Estimates for ideal, clean interfaces

| Crystal | Method | Remark | Work of separation [J/m²] |
|---|---|---|---|
| Pt₃Sn(111)/rock salt-type TiN(110) stack | ML-estimated r2SCAN+rVV10 | this method has passed no lab check, and failed one on pairs that react | 3.19 |
| Zr(0001)/fluorite-type CeO₂(110) stack | ML-estimated r2SCAN+rVV10 | this method failed a lab check: a work of adhesion's change between two substrates | 3.64 |
| Nb₅N₆(0001)/GdGaO₃(110) junction | ML-estimated r2SCAN+rVV10 | this method failed a lab check: work of separation | 2.81 |
| La(111)/ζ-Fe2N-type Mo₂C(111) stack | ML-estimated r2SCAN+rVV10 | this method has passed no lab check, and failed one on pairs that react | 3.05 |
| CuAl(11-2)/CdF₂(110) junction | ML-estimated r2SCAN+rVV10 | this method failed a lab check: work of separation | 1.38 |
| YB₄(100)/Bi₂Ru₂O₇(111) junction | ML-estimated r2SCAN+rVV10 | - | 3.38 |
| R-3c Ni3C(01-12) on R-3m PtCoO2(01-12) | ML-estimated r2SCAN+rVV10 | - | 2.74 |
| Cu(100)/SrMnO₃(100) junction | ML-estimated r2SCAN+rVV10 | this method failed a lab check: work of separation | 2.14 |
| Pm-3m KZnF3(100) on Pnma SrZrO3(101) | ML-estimated r2SCAN+rVV10 | - | 2.35 |
| Re(0001)/anti-rutile-type Ti₂N(111) stack | ML-estimated r2SCAN+rVV10 | this method has passed no lab check, and failed one on pairs that react | 3.95 |
| TiSb₂(101)/Zr₃Te(110) junction | ML-estimated r2SCAN+rVV10 | - | 3.56 |
| LaSn₃(100)/zinc-blende BN(110) junction | ML-estimated r2SCAN+rVV10 | this method failed a lab check: work of separation | 1.06 |